Machine-learning estimates, not calculations

Crystal  Symmetry  System  Functional  Result
zincblende zinc selenide  -  Snᵢ diffusion, 2+ charge state  estimated DFT-r2SCAN  migration barrier 0.99 eV
monoclinic HfO2  P21/c  In on Hf's site next to interstitial Fe  estimated DFT-HSE06  binding energy (positive if they attract) (Fermi level at the conduction band's bottom) 0.2 eV
4H-silicon carbide  P6₃mc  O_Si-Ba_Si associate  ML-predicted DFT-HSE06  binding energy (positive if they attract) (between neutral defects) 2.74 eV
InGaZnO₄ (IGZO)  P2/m  Mnᵢ-P_Ga associate, an ordered alloy  estimated DFT-HSE06  binding energy (positive if they attract) (Fermi level at mid-gap) -1.04 eV